Approximate values from a learned model for materials that may not exist (not calculations)

Calculations on a ZnCr₂O₄(111) (Fd-3m)/YNiSb(110) (F-43m) stack with ML-r2SCAN+rVV10 (remark: this method failed a lab check) yield an interfacial work of separation of 2.07 J/m2.

Calculations on the (11-26) surface of rhombohedral Sc₃C₂ (scandium carbide) (R3c) with ML-r2SCAN yield a WF of 3.01 eV.

With ML-r2SCAN+rVV10, we obtain for the (0001) surface of CoBr2 (P63/mmc) an E_vac − E_VBM of 6.42 eV.

With ML-r2SCAN, we obtain for Tl3BiSc2S6 (C2/m) a predicted energy gap of 1.05 eV.

Calculations on orthorhombic Ba₃ZnO₄ (barium zinc oxide) (Cmc2₁) with ML-HSE06 yield a predicted energy gap of 3.67 eV.

With an ML model of the study of a defect (r2SCAN+rVV10, against HSE06's band edges), we obtain for Al at the Hf position in trigonal HfTe₂ (hafnium telluride) (P-3m1) (remark: further charges may be stable) a mid-gap defect formation energy in the most favourable chemical-potential limit of 0.47 eV.

Calculations on amorphous As46Ge10Te22Se22 with ML-r2SCAN+rVV10 (remark: a learned potential made the glass) yield a formation energy per atom of 0.04 eV/atom.

With ML-r2SCANh, we obtain for triclinic CdGa₂S₆Si (P1) a static dielectric constant of 8.6.

Calculations on a neutral Se vacancy in Ga14Te7As2Se17 (I41md) (Se-rich) with ML-r2SCAN+rVV10 yield a defect formation enthalpy ΔH_f of 2.03 eV.

Calculations on the interface of In₀.₁₈₇₅Al₀.₈₁₂₅As with AlAs, coherently strained to (001)-oriented InP with ML-HSE06 + SOC (remark: this method failed a lab check) yield a valence band discontinuity ΔE_v (positive if higher in the first layer) of 0.05 eV.

Calculations on Ni4Bi4Sb4Pd11Pt (P4/mbm) with ML-PBEsol yield a bulk resistivity at room temperature of 34.6 μΩ·cm.

Calculations on the amorphous Ga₀.₆Hf₀.₄O₁.₄₆N₀.₁₆/4H-SiC interface with ML-r2SCAN with hybrid band edges (remark: a learned potential made the glass; this method failed a lab check) yield a conduction band discontinuity ΔE_c (positive if higher in the insulator) of -0.10 eV.

With ML-r2SCAN+rVV10, we obtain for RbGeBr2F (P21/m) an elastic shear modulus of 7.1 GPa.

Calculations on monolayer Bi2Se3 on Ti3C2Cl2 with ML-r2SCAN+rVV10 yield a work of separation without relaxation of 0.23 J/m2.

Calculations on orthorhombic CsCdHfF₇ (cesium cadmium hafnium fluoride) (Cmcm) with ML-r2SCAN yield a hole mass of 11.0 m_e.

With ML-r2SCAN+rVV10, we obtain for a-Si₂₇.₆Al₆.₉O₆₅.₅ (remark: a learned potential made the glass) a Young's modulus of 73 GPa.

With ML-r2SCAN, we obtain for Y5Si3 on c-BN(110) an interfacial energy of 2.66 J/m2.

Calculations on a-Si₂₂.₅B₆.₂Sr₄.₄Al₃.₃O₆₃.₆ with ML-r2SCAN+rVV10 (remark: a learned potential made the glass) yield a formation energy per atom of -2.98 eV/atom.

Calculations on the (0001) surface of rhombohedral InSn₆As₈ (indium tin arsenide) (R-3) with ML-RPBE yield a ΔE_ads(OH) at the RPBE level of 0.20 eV.

With ML-r2SCAN+rVV10, we obtain for a-Al₁₃Hf₁₂.₃Si₇.₆Sc₃.₂O₆₄ (remark: a learned potential made the glass) a gravimetric density of 5.43 g/cm3.

With ML-r2SCAN+rVV10, we obtain for a-Ga₂₁.₂Al₁₈.₈O₆₀ (remark: a learned potential made the glass) a gravimetric density of 4.32 g/cm3.

With ML-r2SCAN, we obtain for trigonal ClCs₂GaH₂O₆P₂ (P-3m1) (remark: without LO-TO splitting) a highest phonon wavenumber at q = 0 (without LO–TO splitting) of 2445 cm^-1.

Calculations on tetragonal KO₂₄Se₁₀Ti₁₂Tl₂₀Y₂ (001) (P4mm) with ML-RPBE yield an oxygen adsorption energy calculated with the RPBE functional of 1.50 eV.

With ML-HSE06 + SOC, we obtain for the interface of CdO with In₀.₁₂₅Al₀.₈₇₅N, coherently strained to (0001)-oriented ZnO (remark: this method failed a lab check) a valence band discontinuity ΔE_v (positive if higher in the first layer) of 0.73 eV.

With ML-r2SCAN, we obtain for the (101) surface of Th2Tl (I4/mcm) an E_surf of 1.10 J/m2.

Calculations on a neutral Ta vacancy in Ca5Ta5O17 (Pnnm) (Ta-rich) with ML-r2SCAN yield a defect formation enthalpy ΔH_f of 2.54 eV.

Calculations on triclinic Cd₂CeK₃O₂₃Th₇ (P-1) with ML-r2SCAN yield a hole mass of 4.2 m_e.

With ML-r2SCAN+rVV10, we obtain for double-layer As₂S₃ (remark: this method failed a lab check) a work of adhesion of 0.261 J/m2.

Calculations on BaZrO3/Ba0.5Ca0.5Zr0.25Hf0.75O3 on Ba0.5Ca0.5ZrO3(001) with an ML model of a dielectric-dependent hybrid + SOC (remark: this method failed a lab check) yield a conduction band discontinuity ΔE_c (positive if higher in the second layer) of 0.55 eV.

Calculations on FeRh(110) (Pm-3m)/V₂O₅(001) (P2₁/m) with ML-r2SCAN+rVV10 with HSE06 band edges (remark: this method failed a lab check) yield an n-type barrier height of 0.35 eV.

With ML-HSE06, we obtain for a Te self-interstitial in rhombohedral ZnTe (zinc telluride) (R3m) (remark: further charges may be stable) a (0/+) CTL above the VBM of 0.31 eV.

Calculations on an amorphous SiO₂/HfO₂ stack with an oxide layer whose cations are 50% aluminum and 50% polonium with ML-r2SCAN (remark: a learned potential made the glass; this method failed a lab check; the HfO2 is largely crystalline) yield a shift in threshold voltage of -0.600 V.